Calculated results with some random noise added

At the approximate HSE06 level, a B_{Si}-In_{Si} pair in diamond cubic silicon shows a binding energy of the complex for neutral defects (positive means attraction) of 0.23 eV. At the approximate HSE06 level, a v_{Ge}-H_{i} pair in rutile germanium dioxide in No. 136 (remark: v_Ge–H_i can rearrange into a lower defect) shows a (2−/3−) thermodynamic transition level below the conduction band edge of 1.62 eV. At the approximate HSE06 level, a F_{O}-F_{i} pair in α-quartz silica in No. 154 (remark: F_i can rearrange into a lower defect) shows a binding energy of the complex for Fermi energy at mid-gap (positive means attraction) of 3.18 eV. According to approximate HSE06, Sc on Zr's site next to Si on Zr's site in monoclinic ZrO2 in P21/c (remark: some electrons of Sc_Zr–Si_Zr(-2) may be the host's own) has a binding energy of the complex for (Sc_{Zr}–Si_{Zr})′′ from Sc_{Zr}′ + Si_{Zr}′ (positive means attraction) of 0.25 eV. At the approximate HSE06 level, N on O's site next to Si on Hf's site in HfZrO4 in Pc (an ordered alloy) shows a binding energy of the complex for (N_{O}–Si_{Hf})^{••} from N_{O}^{••} + Si_{Hf}^{×} (positive means attraction) of 1.81 eV. At the approximate HSE06 level, a Ca_{Ga}-Li_{Ga} pair in wurtzite gallium nitride shows a (2−/3−) thermodynamic transition level above the valence band edge of 2.04 eV. According to approximate HSE06, interstitial C next to interstitial O in 4H-SiC in P63mc has an acceptor ionization energy (0/−) of 2.71 eV. At the approximate HSE06 level, a S_{O}-W_{Hf} pair in m-hafnium oxide (remark: some electrons of S_O–W_Hf(-3) may be the host's own; a level of S_O–W_Hf may be missing) shows a (−/3−) thermodynamic transition level above the valence band edge of 5.36 eV. According to approximate r²SCAN, v_{Ga}-mediated La_{Ga} diffusion in gallium phosphide in No. 216 (zinc-blende, charge state -3) (remark: The r2SCAN search in 216 sites also met a path whose top is at only about 2.2 eV) has a migration barrier for 3D percolation of 2.56 eV. According to approximate HSE06, Mo on In's site next to Si on In's site in bixbyite In2O3 in Ia-3 has a binding energy of the complex for Fermi level at the host's own trapped hole's level (positive means attraction) of -0.57 eV. At the approximate HSE06 level, an Al_{Mg}-Ti_{Mg} pair in B1 magnesium oxide shows a binding energy of the complex for (Al_{Mg}–Ti_{Mg})^{••} from Al_{Mg}^{•} + Ti_{Mg}^{•} (positive means attraction) of -0.29 eV. According to approximate HSE06, O migration by the vacancy mechanism in WSe2 in P63/mmc (bulk 2H, on Se's site, paired with a vacancy of Se, charge 0) has a migration energy for two-dimensional diffusion in the (0 0 1) plane of 3.35 eV. At the approximate HSE06 level, Al on B's site next to a vacancy of N in h-BN in P63/mmc shows a binding energy of the complex for (Al_{B}–v_{N})^{•} from Al_{B}^{×} + v_{N}^{•} (positive means attraction) of 2.9 eV. At the approximate HSE06 level, a Ga_{Al}-Hf_{Al} pair in wurtzite aluminum nitride shows a binding energy of the complex for (Ga_{Al}–Hf_{Al})^{•} from Ga_{Al}^{×} + Hf_{Al}^{•} (positive means attraction) of -0.12 eV. At the approximate HSE06 level, a C_{Al}-H_{i} pair in alpha-alumina in No. 167 (remark: C_Al–H_i(+2) may not be converged) shows a binding energy of the complex for (C_{Al}–H_{i})^{••} from C_{Al}^{•} + H_{i}^{•} (positive means attraction) of 1.19 eV. At the approximate HSE06 level, a N_{O}-Sn_{Ga} pair in monoclinic gallium oxide shows a binding energy of the complex for (N_{O}–Sn_{Ga})^{••} from N_{O}^{•} + Sn_{Ga}^{•} (positive means attraction) of -0.71 eV. According to approximate HSE06, interstitial vanadium diffusion in SiGe in No. 216 (ordered zinc-blende, charge state 0, unpaired electrons: 1) (remark: If the spin changes on the way, to 5 unpaired electrons, the barrier in r2SCAN could be as low as 0.89 eV; If the spin changes on the way, to 5 unpaired electrons, the barrier in HSE06 could be as low as 0.68 eV; If the spin changes on the way, to 3 unpaired electrons, the barrier in r2SCAN could be as low as 1.07 eV; If the spin changes on the way, to 3 unpaired electrons, the barrier in HSE06 could be as low as 0.86 eV) has a migration barrier for 3D percolation of 1.54 eV. According to approximate HSE06, O on N's site next to P on Si's site in β-Si3N4 in P63/m has a binding energy of the complex for (O_{N}–P_{Si})^{••} from O_{N}^{•} + P_{Si}^{•} (positive means attraction) of -1.22 eV. According to approximate HSE06, a v_{C}-v_{C} pair in carbon in No. 227 has a binding energy of the complex for (v_{C}–v_{C})^{••} from v_{C}^{•} + v_{C}^{•} (positive means attraction) of 3.23 eV. At the approximate HSE06 level, the point defect v_{N} in sinoite (disilicon dinitride oxide) (remark: v_N(0) can rearrange into a lower defect; v_N can rearrange into a lower defect) shows an acceptor ionization energy (0/−) of 3.93 eV. According to approximate HSE06, the point defect v_{La} in rhombohedral perovskite lanthanum aluminate has a (2−/3−) thermodynamic transition level above the valence band edge of 0.35 eV. At the approximate HSE06 level, Ga on Zn's site next to Sn on Zn's site in wurtzite ZnO in P63mc shows a binding energy of the complex for neutral defects (positive means attraction) of -0.2 eV. According to approximate HSE06, a N_{S}-v_{S} pair in tungstenite (tungsten disulfide) in No. 194 (remark: N_S–v_S(-2) has its parts in two layers) has a (−/2−) thermodynamic transition level above the valence band edge of 1.37 eV.